Machine-learning estimates, not calculations

formula; method; remark; work of separation [J/m²]
Fm-3m TbN(100) on P21/m HfS3(001); ML-r²SCAN+rVV10; -; 0.89
δ-NbN(100) on top of tantalum nitride (10-10) (P-6m2); ML-r²SCAN+rVV10; -; 2.08
rhodium(001)/cadmium fluoride (110) interface; ML-r²SCAN+rVV10; this method failed a lab check: a work of adhesion's change between two substrates; 1.42
hexagonal carbon(0001) on top of orthorhombic AuSn4(001); ML-r²SCAN+rVV10; -; 0.35
cubic thorium mononitride (111) on top of orthorhombic YCuS2(100); ML-r²SCAN+rVV10; this method failed a lab check: work of separation; 1.57
tetragonal HfSiS(001) on top of rock-salt holmium monosulfide (100); ML-r²SCAN+rVV10; -; 0.84
Pm-3m ZrRh3(100) on Pnma Bi2S3(100); ML-r²SCAN+rVV10; this method failed a lab check: work of separation; 2.48
orthorhombic silver(III) oxide (010) on top of half-Heusler niobium iron antimonide (110); ML-r²SCAN+rVV10; -; 6.31
CsCl-type LiTl(100) on top of orthorhombic barium germanate (001); ML-r²SCAN+rVV10; this method failed a lab check: work of separation; 0.87
orthorhombic copper germanide (100) on top of orthorhombic cobalt digermanide (110); ML-r²SCAN+rVV10; -; 2.31
β-NaN3(01-12) on top of titanium dioxide (101) (I4_1/amd); ML-r²SCAN+rVV10; -; 0.63
hexagonal yttrium diboride (10-11) on top of orthorhombic SrCaGe(001); ML-r²SCAN+rVV10; this method failed a lab check: work of separation; 1.21
hexagonal magnesium telluride (10-10) on top of rhombohedral zinc carbonate (10-14); ML-r²SCAN+rVV10; -; 0.7
B2 HoRh(111) on top of hexagonal beryllium oxide (0001)A; ML-r²SCAN+rVV10; this method failed a lab check: work of separation; 2.06
Fm-3m ScSe(100) on Fm-3m Rh2P(111); ML-r²SCAN+rVV10; -; 2.02
Pm-3m Ni3Si(111) on Pm-3m FeNi3(110); ML-r²SCAN+rVV10; -; 4.03
α2-Ti3Al(10-10) on top of hexagonal Pd2Ge(11-21); ML-r²SCAN+rVV10; -; 3.78
P4/mmm FePt(101) on Imm2 Cu2GeTe3(010); ML-r²SCAN+rVV10; -; 1.56
trigonal hafnium disulfide (0001) on top of orthorhombic iron diselenide (001); ML-r²SCAN+rVV10; -; 0.35
Immm Nb3B4(101) on Pm-3m PdCu3(110); ML-r²SCAN+rVV10; -; 4.2
tantalum nitride (11-20) (P-62m) on top of tetragonal CoPt(001); ML-r²SCAN+rVV10; -; 3.46
cubic Ba3SnO(100) on top of orthorhombic IrGe(001); ML-r²SCAN+rVV10; -; 2.01
Fd-3m MgIn2S4(100) on C2/c BiO2(100); ML-r²SCAN+rVV10; -; 1.04
cubic YbHg(110) on top of orthorhombic AlGaN2(100) [wurtzite (11-20)]; ML-r²SCAN+rVV10; this method failed a lab check: work of separation; 1.61
I4/mcm Cr5B3(112) on I4/mcm CuAl2(101); ML-r²SCAN+rVV10; -; 3.9
Pmmn TaNi3(001) on P63/mmc AgAlO2(11-20); ML-r²SCAN+rVV10; this method failed a lab check: work of separation; 1.83
trigonal CaMg2Sb2(0001) on top of cubic indium phosphide (111)B; ML-r²SCAN+rVV10; -; 1.16
orthorhombic titanium monosilicide (001) on top of orthorhombic Zr2Se(110); ML-r²SCAN+rVV10; -; 3.3
F-43m AlP(111)A on P63mc MgTe(10-10); ML-r²SCAN+rVV10; -; 0.63
rhombohedral nickel carbide (01-12) on top of cubic praseodymium hexaboride (111); ML-r²SCAN+rVV10; -; 3.15
hexagonal palladium silicide (10-10) on top of cubic cadmium telluride (110); ML-r²SCAN+rVV10; this method failed a lab check: work of separation; 1.21
bcc chromium(110) on top of orthorhombic tetraindium tritelluride (010); ML-r²SCAN+rVV10; this method failed a lab check: work of separation; 1.46